Estimates from a network trained on simulations for real and hypothetical materials (not first-principles results):

Calculations on OsTiO₄(131) (Cmmm) with ML-r2SCAN+U yield a surface energy of 1.39 J/m².
Calculations on Co₅Ga₄Sb₂(100) (C2/m) with ML-r2SCAN+rVV10 yield a surface energy of 0.60 J/m².